Values estimated by a neural network for possibly hypothetical materials (not calculations):

Formula & Method & Unrelaxed W_sep [J/m2] \\
\hline
Cd (10-10)/monolayer ZrNCl junction & ML-r2SCAN+rVV10 & 0.29 \\